Surrogate-model predictions

crystal & space group & case & functional & result \\
\hline
α-quartz SiO2 & - & nearest-neighbour configuration of O at an interstitial site and Ca occupying one Si site & surrogate HSE06 & binding energy with pair and constituents neutral 2.58 eV \\
molybdenite (MoS2) & P63/mmc & substitutional Fe on the Mo sublattice paired with W replacing a Mo atom & ML-predicted HSE06 & energy released by the reaction Fe_Mo(0) + W_Mo(0) → Fe_Mo–W_Mo(0) -0.16 eV \\
bixbyite In$_2$O$_3$ & Ia-3 & pair made of Zr replacing In and interstitial vanadium & surrogate hybrid DFT (HSE06) & complex binding energy (> 0 is attractive) for (Zr$_{\mathrm{In}}$-vanadium$_{\mathrm{i}}$)$^{+1}$ from Zr$_{\mathrm{In}}^{+1}$ + vanadium$_{\mathrm{i}}^{+1}$ + e⁻ -0.32 eV \\
BN & F-43m & nearest-neighbor pair of an extra, interstitial O atom and substitutional Nb on the B sublattice & ML-predicted HSE06 & complex binding energy for total charge -2 2.12 eV \\
beta-Si3N4 & P63/m & Cd_Si-Mn_Si complex & ML-estimated HSE06 & binding energy of the complex formed via Cd_Si(-1) + Mn_Si(+1) → Cd_Si–Mn_Si(0) 1.06 eV \\
hexagonal La2O3 & - & Sn substituting for La paired with one F atom in an interstitial position at nearest-neighbour distance & ML-predicted HSE06 & binding energy associated with Sn_La(+1) + F_i(+1) → Sn_La–F_i(+2) 0.11 eV \\
beta-Ga2O3 & - & Sb substituting for Ga paired with an interstitial Ga atom at nearest-neighbour distance & estimated HSE06 & complex binding energy for total charge +3 0.55 eV \\
rutile GeO2 & - & complex of substitutional niobium on the germanium sublattice and tellurium on the oxygen site & surrogate HSE06 & reaction energy gain for Nb_Ge(+1) + Te_O(0) → Nb_Ge–Te_O(+1) 0.14 eV \\
anatase TiO2 & - & Cl_O-F_i pair & ML-HSE06 & binding energy (attraction positive) for Cl_O(+1) + F_i(-1) → Cl_O–F_i(0) 0.37 eV \\
monoclinic HfO2 & - & B replacing a Hf atom next to an extra, interstitial H atom & estimated HSE06 & binding energy (positive if they attract) (Fermi level at the host's own trapped hole's level) 0.65 eV \\
monoclinic ZrO2 & P21/c & complex of a Sc atom occupying a Zr site and a C_i interstitial & estimated HSE06 & binding energy (positive if they attract) (Sc_Zr(-1) + C_i(-2) → Sc_Zr–C_i(-3)) -0.24 eV \\
zinc-blende CdTe & F-43m & nearest-neighbor pair of interstitial potassium and yttrium at a cadmium site & ML-predicted HSE06 & binding energy of the pair in charge state +2 -0.26 eV \\
HfZrO4 & Pc & potassium atom at an interstitial site paired with a Mn_i interstitial, an ordered alloy & ML-estimated HSE06 & pair binding energy (K_i(+1) + Mn_i(+1) → K_i–Mn_i(+2)) 0.02 eV \\
sapphire (Al2O3) & - & Be_Al-P_O complex & ML-predicted HSE06 & pair binding energy at total charge +6 3.39 eV \\
ZrSiO4 & I41/amd & extra Na atom between lattice sites next to Al on the Si sublattice & surrogate HSE06 & binding energy for E_F pinned at the valence band's top 0.1 eV \\
zinc-blende GaSb & F-43m & Te on Sb's site next to interstitial O & estimated HSE06 & binding energy of the +1 complex 0.17 eV \\
diamond cubic Si & No. 227 & defect pair of a vanadium interstitial and a substitutional O impurity & surrogate DFT-HSE06 & pairing energy ((O$_{Si}$-vanadium$_{i}$)$^{×}$ formed from O$_{Si}^{×}$ + vanadium$_{i}^{×}$, energy cost of separating the pair) 2.24 eV \\
cubic CeO2 & - & Y_Ce-V_O pair & ML-HSE06 & pair binding energy (Y_Ce(0) + v_O(+2) → Y_Ce–v_O(+2)) 0.45 eV \\
zinc-blende SiGe & - & nearest-neighbor pair of La at a Ge site and As replacing a Si atom, an ordered alloy & ML-estimated HSE06 & fixed-charge binding energy for As_Si(+1) + La_Ge(0) → As_Si–La_Ge(+1) 0.57 eV \\
wurtzite GaN & - & complex of a single Li interstitial and an empty Ga lattice site at nearest-neighbour separation & ML-estimated HSE06 & binding energy of the pair in charge state 0 1.84 eV \\
3C-SiC & - & nearest-neighbor pair of an extra, interstitial lithium atom and magnesium on the silicon site & ML-estimated HSE06 & equilibrium binding energy at mid-gap 1.49 eV \\
2H-WS2 & - & 1NN complex of the Be interstitial with the B-on-W substitution & ML-HSE06 & binding energy for all-neutral constituents 3.84 eV \\
tetragonal SrTiO3 & - & nearest-neighbour configuration of Si on the Ti sublattice and N at an interstitial site & surrogate HSE06 & binding energy of the neutral pair 0.22 eV \\
zinc-blende GaAs & - & extra Cl atom between lattice sites in the first coordination shell of an interstitial Cr atom & ML-estimated HSE06 & binding energy, neutral complex from neutral partners 1.18 eV \\